These calculated values have been blurred a little, so none is exact

Crystal	Space group	Case	Functional	Remark	Result
HfZrO4	Pc	La on Hf's site next to Si on Hf's site, an ordered alloy	approximate HSE06	La_Hf–Si_Hf(-1) can rearrange into a lower defect; some electrons of La_Hf–Si_Hf(-3) may be the host's own	transition level (-1/-3) above E_v 5.03 eV
monoclinic HfO2	-	vacancy on the hafnium sublattice next to a hydrogen interstitial defect	approximate HSE06	the host may rearrange around v_Hf–H_i(0)	acceptor level (0/-1) above E_v 2.06 eV
monoclinic ZrO2	P2_1/c	oxygen-site nitrogen next to zirconium-site niobium	approximate HSE06	-	acceptor level (0/-1) above E_v 4.32 eV
wurtzite AlN	P6_3mc	aluminum-site calcium next to aluminum-site gallium	approximate HSE06	-	acceptor level (0/-1) above E_v 1.56 eV